formula  symmetry  case  functional  remark  result
La2Cu7Au3  P2/m  -  ML-r2SCAN meta-GGA  -  ρλ 14.2 ×10⁻¹⁶ Ω m²
La₃YGa₁₂Pt₈  #160  -  ML-r2SCAN meta-GGA  -  resistivity–mean free path product along the best axis 12.9 ×10⁻¹⁶ Ω m²
LiScGa₄S₈  #160  -  ML-r2SCAN + spin-orbit coupling  -  energy separation of the spin-split conduction bands 0.0 meV
Sc₄SeO₅  #15  -  ML-r2SCAN meta-GGA  -  optical reflectivity at photon energies below Eg 0.156
Cs₂TiAg₂Po₄  #119  -  ML-r2SCAN + spin-orbit coupling  -  energy separation of the spin-split conduction bands 8.2 meV
MgZn₂Be₂Te₅  #115  -  ML-r2SCAN+rVV10  -  mh* (∥ c) 1.29 m_e
Ba₆AsS₂Br₃  #12  -  ML-r2SCAN+rVV10  -  E_coh 4.39 eV/atom
Nb(SO₄)₂  #164  -  ML-r2SCAN+rVV10  -  reflectance at the local minimum of the reflection spectrum 4.6 %
junction between Si₀.₂₅Ge₀.₇₅ and GaAs, strained to Ge (110)  -  -  ML-HSE06 + spin-orbit coupling  -  predicted Eg(Si₀.₂₅Ge₀.₇₅) 0.86 eV
FrNiPS₄  #140  -  ML-r2SCAN+rVV10  -  Young's modulus 19.3 GPa
CaMg₅Sn₆  #166  -  ML-r2SCAN meta-GGA  -  cell volume per atom 24.9 A^3/atom
Ho₂ThPt₆Rh₃  #51  -  ML-r2SCAN meta-GGA  -  E_coh 6.36 eV/atom
octalithium plumbate  #148  F atom occupying an O lattice site, in the growth that favours it most  ML-r2SCAN with HSE06 band edges  further charges may be stable  formation energy at the VBM for charge state +1 -1.48 eV
La₁₈Ga₂Fe₁₄Ni₃Pb₆  #225  -  ML-r2SCAN meta-GGA  -  net magnetic moment μ 0.257 Bohr magnetons per atom
Ba₃P₂Se₈  #14  F atom occupying a Se lattice site, in the growth that favours it most  ML-r2SCAN+rVV10 with HSE06 band edges  further charges may be stable  formation energy at the VBM for charge state +1 0.39 eV
Sc₈AsP₃Te₄  #166  -  ML-r2SCAN meta-GGA  -  CIE 1976 lightness 64.2